Surrogate-model predictions

With surrogate r²SCAN+rVV10, we obtain for α-Cr2O3 (0001) on rhombohedral GaF3 (0001) a work of separation per unit area of 1.26 J m-2.
With surrogate r²SCAN+rVV10, we obtain for cubic SrO (100) on cubic AlSb (110) a work of separation per unit area of 0.71 J m-2.
With surrogate r²SCAN+rVV10, we obtain for cubic AlAs (110) on cubic CdS (100) a work of separation per unit area of 1.24 J m-2.
With surrogate r²SCAN+rVV10, we obtain for B2 PrMg (110) on hexagonal La (0001) a work of separation per unit area of 1.71 J m-2.
Calculations on hexagonal CuS (0001) on cubic CsPbF3 (110) with surrogate r²SCAN+rVV10 (remark: this method failed a lab check: work of separation) yield a work of separation per unit area of 0.43 J m-2.
With surrogate r²SCAN+rVV10, we obtain for rhombohedral B6P (10-11) on spinel ZnRh2O4 (110) a work of separation per unit area of 3.51 J m-2.
Calculations on Pnma Ir2Si(100) on I-42m Ag2BaGeS4(100) with surrogate r²SCAN+rVV10 (remark: this method failed a lab check: work of separation) yield a work of separation per unit area of 1.68 J m-2.
Calculations on Fm-3m YSb(100) on I4/mcm V5Si3(110) with surrogate r²SCAN+rVV10 yield a work of separation per unit area of 2.3 J m-2.
With surrogate r²SCAN+rVV10, we obtain for cubic Nb3Pt (100) on spinel MgIn2S4 (100) (remark: this method failed a lab check: work of separation) a work of separation per unit area of 3.09 J m-2.
Calculations on hexagonal Hf2S (10-12) on cubic InSb (100) with surrogate r²SCAN+rVV10 (remark: this method failed a lab check: work of separation) yield a work of separation per unit area of 2.38 J m-2.
Calculations on cubic YPd3 (111) on hexagonal Pd2Si (11-21) with surrogate r²SCAN+rVV10 yield a work of separation per unit area of 3.19 J m-2.
Calculations on hexagonal MgB2 (10-11) on rutile IrO2 (110) with surrogate r²SCAN+rVV10 yield a work of separation per unit area of 3.5 J m-2.
With surrogate r²SCAN+rVV10, we obtain for tetragonal Ta2Si (112) on hexagonal WSe2 (0001) (remark: this method failed a lab check: work of separation) a work of separation per unit area of 1.14 J m-2.
With surrogate r²SCAN+rVV10, we obtain for P63/mmc Zr2InN(0001) on P63/mcm Ta5N6(0001) a work of separation per unit area of 2.56 J m-2.
With surrogate r²SCAN+rVV10, we obtain for antiperovskite Sr3BiN (110) on orthorhombic RuP2 (010) a work of separation per unit area of 1.18 J m-2.
Calculations on R-3m PtCoO2(01-12) on P63mc GaN(0001)A with surrogate r²SCAN+rVV10 (remark: this method failed a lab check: work of separation) yield a work of separation per unit area of 2.05 J m-2.
Calculations on tetragonal Fe2B (001) on L12 Ni3Si (100) with surrogate r²SCAN+rVV10 yield a work of separation per unit area of 6.23 J m-2.
Calculations on hexagonal Zr5Al3C (10-11) on hexagonal Hf5Ge3 (10-11) with surrogate r²SCAN+rVV10 yield a work of separation per unit area of 3.92 J m-2.
Calculations on β′-TaRu (101) on cubic CoSi2 (111) with surrogate r²SCAN+rVV10 yield a work of separation per unit area of 4.16 J m-2.
Calculations on monoclinic TaAs2 (20-1) on B27-TiB (001) with surrogate r²SCAN+rVV10 yield a work of separation per unit area of 3.12 J m-2.
With surrogate r²SCAN+rVV10, we obtain for fluorite-type PtIn2 (110) on tetragonal WSi2 (001) a work of separation per unit area of 2.34 J m-2.
Calculations on cubic YB6 (110) on orthorhombic Ca2SnO4 (010) with surrogate r²SCAN+rVV10 (remark: this method failed a lab check: work of separation) yield a work of separation per unit area of 2.62 J m-2.
With surrogate r²SCAN+rVV10, we obtain for the interface between Cu (001) and In2O3 (110) (bixbyite type) (remark: this method failed a lab check: a work of adhesion's change between two substrates) an interface separation energy of 1.72 J m-2.
Calculations on Fd-3m LaRh2(100) on Fd-3m LaRu2(100) with surrogate r²SCAN+rVV10 yield a work of separation per unit area of 3.72 J m-2.
Calculations on rhombohedral Ga2O3 (0001) on hexagonal AgCoO2 (0001) with surrogate r²SCAN+rVV10 yield a work of separation per unit area of 1.43 J m-2.
Calculations on the interface between Rh (001) and TaN-terminated TaN (0001) (ε-TaN type) with surrogate r²SCAN+rVV10 (remark: this method has passed no lab check, and failed one on pairs that react) yield an interface separation energy of 3.25 J m-2.
With surrogate r²SCAN+rVV10, we obtain for fcc Pt (110) on tetragonal W2B (211) a work of separation per unit area of 5.29 J m-2.
Calculations on cubic PbSe (111) on rhombohedral Al4C3 (0001) with surrogate r²SCAN+rVV10 yield a work of separation per unit area of 0.45 J m-2.
Calculations on monoclinic Ni3Sn4 (100) on fluorite-type HgF2 (110) with surrogate r²SCAN+rVV10 (remark: this method failed a lab check: work of separation) yield a work of separation per unit area of 2.29 J m-2.
Calculations on hexagonal YGa2 (0001) on monoclinic HfS3 (001) with surrogate r²SCAN+rVV10 (remark: this method failed a lab check: work of separation) yield a work of separation per unit area of 2.75 J m-2.
With surrogate r²SCAN+rVV10, we obtain for the interface between Ba (110) and B-type pentoxide-type Nb2O5 (100) (remark: this method failed a lab check: a work of adhesion's change between two substrates) an interface separation energy of 1.7 J m-2.
With surrogate r²SCAN+rVV10, we obtain for orthorhombic Ti3B4 (001) on cubic Si (111) (remark: this method failed a lab check: work of separation) a work of separation per unit area of 3.3 J m-2.